Task: estimate the ML-DFT-r2SCAN result for tetragonal RuNiV2 in P4/mmm, tetragonal.
Answer: ΔEf -0.21 eV per atom

Task: estimate the ML-DFT-r2SCAN result for cubic Hg3SrH8 in Pm-3m, cubic.
Answer: ΔEf 0.02 eV per atom

Task: estimate the ML-DFT-r2SCAN result for orthorhombic TlAu3Rb2 in Pmma, orthorhombic.
Answer: ΔEf -0.31 eV per atom

Q: What does ML-r²SCAN+rVV10 give for Sr5Sn8Hg6Se19 in Cm?
A: The ΔEf is -0.86 eV per atom.